Machine-learning estimates, not calculations

polar orthorhombic HfO2, Zr substituting for Hf and the Be_Hf substitutional defect side by side; ML-predicted HSE06; binding energy at E_F = the host's own trapped hole's level: 0.27 eV
monoclinic ZrO2, In_Zr-Na_i pair; ML-predicted HSE06 (remark: shallow levels aren't counted); +1/0 ionization level above the VBM: 0.39 eV
SiC (F-43m), vanadium migration by the interstitial mechanism, 3C, charge +2; ML-predicted r²SCAN; migration barrier: 3.08 eV